Every entry in this file is a machine-learned estimate of what the listed functional would return, not a calculated or measured result. Some random noise has been added.

With the estimated HSE06 functional, the pairing energy (isolated neutral defects minus neutral pair, positive if bound) for a defect pair in bulk 2H-WSe2 with interstitial Cl next to P at a site normally held by Se works out to about 1.8 eV.
The short answer is that the estimated r2SCAN+rVV10 interfacial work of separation for Ir(001) on TiN(001) (rock salt structure) with C at 5.0 atoms per nm² between them (remark: this method has passed no lab check, and failed one on pairs that react) is 2.37 J/m².
Modelling a pair of adjacent defects in hexagonal La2O3 comprising Hf occupying one La site and the V_La defect with estimated HSE06, one finds that the pair stabilization energy (energy saved by combining two neutral defects into a neutral complex) is 2.9 eV.
Checked the estimated r2SCAN+rVV10 relaxed separation energy per unit area for Ta(110) on YF3(111) (β-YF3 structure) with Cl impurities at 1.3e15 cm⁻² where the two meet (remark: this method failed a lab check: a work of adhesion's change between two substrates) and got about 0.75 J/m².
